Estimates, from a fitted model

For each compound: ML-estimated band-gap energy [eV]; ML-estimated thermal conductivity κ [W/(m K)]; ML-estimated relative permittivity
SrHo₂Te₄ (strontium holmium telluride), 1.5, 1.17, 14.8
Ir₀.₆₄₉₉Co₀.₀₂₀₁S₂ (iridium cobalt sulfide), 1.6, 10.0, 12.9
Li₁.₇Cu₀.₃S₂ (lithium copper sulfide), 1.8, 1.75, 10.2
Li3As7, 1.3, 2.33, 13.7
Ta2NbAg3S11, 1.1, 1.05, 25.8
TiGd4Te4O4, 0.19, 1.55, 28.0
RbNaSe0.1S0.9, 3.0, 1.23, 8.4
Rb₂Pt₃O₄ (rubidium platinum oxide), 1.7, 3.68, 8.2
CrHg₂Cl₂O₂F₄, 2.5, 0.68, 7.9
LiCuBr₃ (lithium copper bromide), 2.0, 0.98, 7.2
Mn₀.₃Zn₀.₇SiN₂, 3.9, 9.5, 10.0
Rb₂PrC₂ (rubidium praseodymium carbide), 1.8, 3.94, 12.4
Eu₃Al₂As₄ (europium aluminum arsenide), 0.78, 2.25, 14.9
KSn₂I₅ (potassium tin iodide), 2.3, 0.416, 24.5
BiSCl₀.₉I₀.₁, 1.8, 0.80, 45.6
CuAlSi₀.₁Zr₀.₉S₄, 1.6, 1.31, 16.4
K₂OsBr₅.₉I₀.₁, 1.8, 0.57, 7.5
Ge2Lu2Te2Se3 [R-3m], 0.8, 1.11, 26.7
Cd4STe3, 1.5, 2.04, 10.4
Ca₀.₆Sr₂.₄Ti₂O₅F₄, 3.5, 1.80, 35.1
ZnW₀.₄₄Mo₀.₅₆O₄ (zinc tungsten molybdenum oxide), 3.5, 2.06, 11.2
K₂CoSe₂ (potassium cobalt selenide), 2.0, 1.54, 7.7
Li₀.₈₇Zn₀.₂Ge₁.₈Ga₀.₁₃N₃, 3.6, 13.8, 9.3
Na6Ga2CoSbP4, 0.9, 1.48, 13.1
GeTeSe4, 1.3, 0.83, 26.7
Sr₂LaAsN₄, 2.5, 2.92, 18.6
NaInS₀.₀₅Se₁.₉₅, 2.6, 1.19, 16.4
Fe₂Al₄O₉ (iron aluminum oxide), 2.7, 9.1, 12.5
MgScTlCu₂Se₅, 1.0, 0.87, 19.8
Er2CdB4O10, 5.2, 3.14, 10.9
SrBe₂Sb₂ (strontium beryllium antimonide), 0.75, 6.7, 15.4
SrTiTeO₆, 3.3, 3.90, 14.5